Output of a DFT surrogate for real and hypothetical materials (not calculations).

When a β-AlGaO3/β-AlIn0.5Ga0.5O3 heterostructure, (010) orientation, at the in-plane lattice constant of β-Al0.5Ga1.5O3 is calculated with an ML model of a dielectric-dependent hybrid with spin–orbit coupling (remark: this method failed a lab check), the VBO (β-AlGaO3 − β-AlIn0.5Ga0.5O3) is 0.0 eV. We ran an ML model of a dielectric-dependent hybrid with spin–orbit coupling on an AgNbO3/PbTiO3 heterostructure, (001) orientation, at the in-plane lattice constant of BaTiO3 (remark: this method failed a lab check) and found that its VBO (AgNbO3 − PbTiO3) is -0.3 eV. When an Y0.5Bi0.5InO3/KTa0.5Nb0.5O3 heterostructure, (001) orientation, at the in-plane lattice constant of Y0.5Bi0.5ScO3 is calculated with an ML model of a dielectric-dependent hybrid with spin–orbit coupling (remark: this method failed a lab check), the VBO (Y0.5Bi0.5InO3 − KTa0.5Nb0.5O3) is 0.8 eV. When a LaGaO3/KSbO3 heterostructure, (001) orientation, at the in-plane lattice constant of Ca0.5Pb0.5SnO3 is calculated with an ML model of a dielectric-dependent hybrid with spin–orbit coupling (remark: this method failed a lab check), the VBO (LaGaO3 − KSbO3) is 0.3 eV. We ran an ML model of a dielectric-dependent hybrid with spin–orbit coupling on KNbO3/K0.5Na0.5SbO3 on PbSn0.5Ti0.5O3(001) (remark: this method failed a lab check) and found that its VBO (KNbO3 − K0.5Na0.5SbO3) is 0.5 eV. We ran an ML model of a dielectric-dependent hybrid with spin–orbit coupling on an YInO3/LaBiO3 heterostructure, (001) orientation, at the in-plane lattice constant of Ba0.5Sr0.5TiO3 (remark: this method failed a lab check) and found that its VBO (YInO3 − LaBiO3) is -0.7 eV. We ran an ML model of a dielectric-dependent hybrid with spin–orbit coupling on a NaSbO3/Ba0.5Sr0.5TiO3 heterostructure, (001) orientation, at the in-plane lattice constant of KTaO3 (remark: this method failed a lab check) and found that its VBO (NaSbO3 − Ba0.5Sr0.5TiO3) is -0.9 eV. We ran an ML model of a dielectric-dependent hybrid with spin–orbit coupling on a β-(Al0.375Ga0.625)2O3/β-(Al0.625Ga0.375)2O3 heterostructure, (010) orientation, at the in-plane lattice constant of β-AlGaO3 (remark: this method failed a lab check) and found that its VBO (β-Al0.75Ga1.25O3 − β-Al1.25Ga0.75O3) is 0.1 eV. We ran an ML model of a dielectric-dependent hybrid with spin–orbit coupling on β-Al0.75In0.5Ga0.75O3/β-Al1.5Ga0.5O3 on β-AlLuO3(−201) (remark: this method failed a lab check) and found that its VBO (β-Al0.75In0.5Ga0.75O3 − β-Al1.5Ga0.5O3) is 0.7 eV. When a Ba0.5Pb0.5Hf0.25Ge0.75O3/BaZr0.25Sn0.75O3 heterostructure, (001) orientation, at the in-plane lattice constant of PrScO3 is calculated with an ML model of a dielectric-dependent hybrid with spin–orbit coupling (remark: this method failed a lab check), the VBO (Ba0.5Pb0.5Hf0.25Ge0.75O3 − BaZr0.25Sn0.75O3) is 1.0 eV. When a La0.5Y0.5Al0.25In0.75O3/K0.5Ag0.5Ta0.25Nb0.75O3 heterostructure, (001) orientation, at the in-plane lattice constant of SrHf0.5Ti0.5O3 is calculated with an ML model of a dielectric-dependent hybrid with spin–orbit coupling (remark: this method failed a lab check), the VBO (La0.5Y0.5Al0.25In0.75O3 − K0.5Ag0.5Ta0.25Nb0.75O3) is -0.3 eV. When a β-(Al0.75Ga0.25)2O3/β-Ga2O3 heterostructure, (001) orientation, at the in-plane lattice constant of β-AlGaO3 is calculated with an ML model of a dielectric-dependent hybrid with spin–orbit coupling (remark: this method failed a lab check), the VBO (β-Al1.5Ga0.5O3 − β-Ga2O3) is -0.3 eV. We ran an ML model of a dielectric-dependent hybrid with spin–orbit coupling on a Ba0.5Sr0.5Zr0.5Hf0.5O3/KTa0.5Sb0.5O3 heterostructure, (001) orientation, at the in-plane lattice constant of BaZr0.75Ti0.25O3 (remark: this method failed a lab check) and found that its VBO (Ba0.5Sr0.5Zr0.5Hf0.5O3 − KTa0.5Sb0.5O3) is -0.1 eV. When BaTiO3/LaScO3 on K0.5Ag0.5Ta0.5Nb0.5O3(001) is calculated with an ML model of a dielectric-dependent hybrid with spin–orbit coupling (remark: this method failed a lab check), the VBO (BaTiO3 − LaScO3) is 0.2 eV. When K0.5Na0.5SbO3/NaSbO3 on La0.5Bi0.5AlO3(001) is calculated with an ML model of a dielectric-dependent hybrid with spin–orbit coupling (remark: this method failed a lab check), the VBO (K0.5Na0.5SbO3 − NaSbO3) is 0.3 eV. We ran an ML model of a dielectric-dependent hybrid with spin–orbit coupling on BaTiO3/Sr0.5Pb0.5Zr0.25Sn0.75O3 on Sr0.5Pb0.5Zr0.25Sn0.75O3(001) (remark: this method failed a lab check) and found that its VBO (BaTiO3 − Sr0.5Pb0.5Zr0.25Sn0.75O3) is -0.2 eV.